Rough figures, taken from calculations and perturbed at random.

Within approximate HSE06, the transition level below conduction band (-1/-2) for As on N's site next to Li on Ga's site in wurtzite GaN (P63mc) (remark: As_N–Li_Ga can rearrange into a lower defect) comes to about 1.2 eV.
Modelling a Va_{Zr}-W_{Hf} pair in monoclinic HfZrO4 (No. 7, atomically ordered alloy) (remark: a level of W_Hf–v_Zr may be missing) with approximate HSE06, one finds that the metastable transition level below conduction band (-1/-2) is 4.33 eV.
Turning to F on O's site next to Mg on Zr's site in monoclinic ZrO2 (P21/c) (remark: the host may rearrange around F_O–Mg_Zr(+1)), the approximate r2SCAN transition level above valence band (+1/-1) amounts to about 0.40 eV.
Entry for a H_{i}-H_{i} pair in rhombohedral LaAlO3: approximate HSE06 binding energy (positive if they attract) (Fermi level at mid-gap) = 0.24 eV.
In the case of a Sr_{Zr}-Ge_{Zr} pair in m-ZrO2 (remark: the host may rearrange around Ge_Zr–Sr_Zr(0); the host may rearrange around Sr_Zr(0)), the binding energy (positive if they attract) (between neutral defects) from approximate HSE06 is 0.90 eV.
Question: For monolayer WSe2 on 1T-TaSe2, what is the unrelaxed work of separation in approximate r²SCAN+rVV10? Answer: 0.30 J/m².
